Properties predicted by machine learning for real and hypothetical materials (not calculations)

| formula | symmetry | system | functional | result |
|---|---|---|---|---|
| As2 Cu3 Sc1(01-15) surface | P-3m1, No. 164 | - | ML-r²SCAN | Cl adsorption energy (r2SCAN) -1.75 eV |
| Al1 Ba1 Pt2 Zn1(1 1 6) surface | I-4m2, No. 119 | - | an ML model of the study of adsorption in HSE06 (starting from r²SCAN's structures) | OH adsorption energy (HSE06) -1.32 eV |
| Er2Ag11Ga6 | R-3m | (0001) surface | ML-RPBE | E<sub>ad</sub> of S using RPBE -1.38 eV |
| C3 Hf1 Nb2(0001) surface | P-3m1, No. 164 | - | ML-RPBE | E<sub>ad</sub> of H using RPBE -0.85 eV |
| K1 Mo1 N12 Si6 Ta2(0001) surface | P-62m, No. 189 | - | ML-r²SCAN | O adsorption energy (r2SCAN) 1.54 eV |
| Tl1 Y3(10-10) surface | P6<sub>3</sub>/mmc, No. 194 | - | an ML model of the study of adsorption in HSE06 (starting from r²SCAN's structures) | OH adsorption energy (HSE06) -2.65 eV |
| Ag2 Cd1 Tb2(0 1 0) surface | Cmmm, No. 65 | - | an ML model of the study of adsorption in HSE06 (starting from r²SCAN's structures) | DFT-HSE06 adsorption energy of atomic sulfur -3.09 eV |
| La8Au2CN3 | P4/mmm | (113) surface | ML-r²SCAN | H adsorption energy (r2SCAN) -0.91 eV |
| O1 Sr1(1 0 0) surface | Fm-3m, No. 225 | - | an ML model of the study of adsorption in HSE06 (starting from r²SCAN's structures) | DFT-HSE06 adsorption energy of atomic hydrogen 1.09 eV |
| Ba1 In3 Pd1 Pt3 Si1(01-18) surface | R-3m, No. 166 | - | ML-r²SCAN | O adsorption energy (r2SCAN) -1.04 eV |
| Ga2 Rh1 Si1(1 1 0) surface | Fm-3m, No. 225 | - | ML-r²SCAN | H adsorption energy (r2SCAN) -0.09 eV |
| Y3TaO6 | R-3 | (01-12) surface | ML-RPBE | E<sub>ad</sub> of H using RPBE -0.65 eV |